{"compound": "C2/m TaAs2(100) on Fm-3m Cu(100)", "method": "ML-r2SCAN+rVV10", "remark": "this method failed a lab check", "work of separation [J/m²]": 2.63}
{"compound": "Fddd TiGe2(111) on P63/mmc Ru(0001)", "method": "ML-r2SCAN+rVV10", "remark": "this method failed a lab check", "work of separation [J/m²]": 3.68}
{"compound": "P63/mmc CuScO2(11-20) on F-43m AlSb(111)B, fit 2", "method": "ML-r2SCAN+rVV10", "remark": "this method failed a lab check", "work of separation [J/m²]": 1.43}
{"compound": "P63/mmc Tm(0001) on I41/a ZrGeO4(001)", "method": "ML-r2SCAN+rVV10", "remark": "this method failed a lab check", "work of separation [J/m²]": 3.69}
{"compound": "Pm-3m FeCo(110) on P42/mnm CrO2(110)", "method": "ML-r2SCAN+rVV10", "remark": "this method failed a lab check", "work of separation [J/m²]": 3.05}
{"compound": "F-43m ZnS(110) on Pnma BaH2(001), fit 2", "method": "ML-r2SCAN+rVV10", "remark": "this method failed a lab check", "work of separation [J/m²]": 1.04}
{"compound": "Pm-3m Ti3AlN(100) on Pm-3m Mg3NF3(100)", "method": "ML-r2SCAN+rVV10", "remark": "this method failed a lab check", "work of separation [J/m²]": 2.32}
{"compound": "R-3m Ti8C5(0001) on P63/mmc NiSb(10-10)", "method": "ML-r2SCAN+rVV10", "remark": "this method failed a lab check", "work of separation [J/m²]": 3.13}
{"compound": "R-3m NaInS2(10-11) on P63/m Si3N4(11-20)", "method": "ML-r2SCAN+rVV10", "remark": "this method failed a lab check", "work of separation [J/m²]": 1.43}
{"compound": "Pm-3m ThTe(110) on Im-3m W(110)", "method": "ML-r2SCAN+rVV10", "remark": "this method failed a lab check", "work of separation [J/m²]": 2.85}
{"compound": "C2/m Al2O3(100) on Pm-3m ZrRu(111)", "method": "ML-r2SCAN+rVV10", "remark": "this method failed a lab check", "work of separation [J/m²]": 1.47}
{"compound": "P63/mmc Tc(10-10) on Cmc21 Ag5SbS4(010)", "method": "ML-r2SCAN+rVV10", "remark": "this method failed a lab check", "work of separation [J/m²]": 2.68}
{"compound": "I4/mmm In(001) on I41/a SrAu2O4(100)", "method": "ML-r2SCAN+rVV10", "remark": "this method failed a lab check", "work of separation [J/m²]": 3.11}
{"compound": "Fm-3m CaS(100) on I-42d CuGaS2(110)", "method": "ML-r2SCAN+rVV10", "remark": "this method failed a lab check", "work of separation [J/m²]": 0.51}
{"compound": "P63/mmc Zr(10-10) on R-3m B(10-11)", "method": "ML-r2SCAN+rVV10", "remark": "this method failed a lab check", "work of separation [J/m²]": 4.68}
{"compound": "Pnma CaTiO3(010) on Fd-3m Si(100)", "method": "ML-r2SCAN+rVV10", "remark": "this method failed a lab check", "work of separation [J/m²]": 1.68}
{"compound": "I4/mmm Tb2O2Te(103) on Fm-3m Au(110), fit 2", "method": "ML-r2SCAN+rVV10", "remark": "this method failed a lab check", "work of separation [J/m²]": 1.33}
{"compound": "C2/m MnPS3(001) on Amm2 Nd4Te4S3(110)", "method": "ML-r2SCAN+rVV10", "remark": "this method failed a lab check", "work of separation [J/m²]": 0.32}
{"compound": "I4/mmm Sr4P2O(110) on Pmna PdP2O6(210)", "method": "ML-r2SCAN+rVV10", "remark": "this method failed a lab check", "work of separation [J/m²]": 1.89}
{"compound": "I-4 Ni3P(100) on R-3m Sr3P2O8(0001)", "method": "ML-r2SCAN+rVV10", "remark": "this method failed a lab check", "work of separation [J/m²]": 0.81}
{"compound": "P63/mmc NbSe2(0001) on Fm-3m Rh2P(100)", "method": "ML-r2SCAN+rVV10", "remark": "this method failed a lab check", "work of separation [J/m²]": 2.34}
{"compound": "F-43m BAs(110) on I-42d ZnSnP2(110)", "method": "ML-r2SCAN+rVV10", "remark": "this method failed a lab check", "work of separation [J/m²]": 1.49}
{"compound": "P-3m1 MgO2H2(0001) on Pm-3m VIr3(111)", "method": "ML-r2SCAN+rVV10", "remark": "this method failed a lab check", "work of separation [J/m²]": 0.48}
{"compound": "P42/mnm MgTa2O6(100) on Fd-3m YIr2(111)", "method": "ML-r2SCAN+rVV10", "remark": "this method failed a lab check", "work of separation [J/m²]": 2.35}